Surrogate-model predictions

## anti-ThCr2Si2-type La2BiO2(101)/cubic NbN(100) interface
ML-predicted r2SCAN+rVV10 results
work of separation: 1.03 J/m²

## monoclinic NbSb2(20-1)/hexagonal NbB2(10-11) interface
ML-predicted r2SCAN+rVV10 results
work of separation: 1.68 J/m²

## I-42d SiO2(100) on Fm-3m SrTe(100)
ML-predicted r2SCAN+rVV10 results
work of separation: 1.33 J/m²

## P-6m2 NbN(10-10) on Pm-3m YZn(110)
ML-predicted r2SCAN+rVV10 results
work of separation: 2.93 J/m²

## P63/mmc Hf(0001) on P63mc InN(11-20)
ML-predicted r2SCAN+rVV10 results
remark: this method failed a lab check: work of separation
work of separation: 4.82 J/m²

## body-centered tetragonal In(110)/β-Mg2Si(110) interface
ML-predicted r2SCAN+rVV10 results
remark: this method failed a lab check: work of separation
work of separation: 0.99 J/m²

## cubic YPd3(100)/rhombohedral Al4C3(0001) interface
ML-predicted r2SCAN+rVV10 results
remark: this method failed a lab check: work of separation
work of separation: 2.29 J/m²

## Fd-3m MgAl2O4(111) on Cm AlGa3N4(010) [wurtzite (11-20)]
ML-predicted r2SCAN+rVV10 results
work of separation: 2.28 J/m²

## Ce(111)/YF3(001) (β-YF3 type) stack
ML-predicted r2SCAN+rVV10 results
remark: this method failed a lab check: a work of adhesion's change between two substrates
work of separation: 1.2 J/m²

## P63mc ZnS(10-10) [4H polytype] on Pnma BiCuS2(001)
ML-predicted r2SCAN+rVV10 results
work of separation: 0.6 J/m²

## cubic YMg(100)/tetragonal Cu2CdSiTe4(001) interface
ML-predicted r2SCAN+rVV10 results
remark: this method failed a lab check: work of separation
work of separation: 2.4 J/m²

## Pnma Nb2C(100) on P-31c Ti6O(10-10)
ML-predicted r2SCAN+rVV10 results
work of separation: 4.67 J/m²